Surrogate-model predictions for possibly hypothetical materials

At the ML-r2SCAN with HSE06 band edges level, BeCu on Si(001), with segregated Mg (remark: this method failed a lab check) shows an electron injection barrier of 0.44 eV. According to ML-r2SCAN+rVV10, the (2 2 1) surface plane of AgCu (space group Pm-3m) has an electron work function of 4.49 eV. According to an ML model of a dielectric-dependent hybrid with spin–orbit coupling, the interface of Sr0.5Pb0.5Ti0.75Ge0.25O3 with Ba0.5Sr0.5TiO3 on a (001) La0.5Bi0.5AlO3 substrate (remark: this method failed a lab check) has a conduction-band edge of Ba0.5Sr0.5TiO3 above that of Sr0.5Pb0.5Ti0.75Ge0.25O3 of -0.15 eV. According to ML-r2SCAN, one gold and one lanthanum atom with their lattice sites swapped in LaAu (space group P1) (charge: 0) has a formation energy of a close antisite pair of 2.54 eV.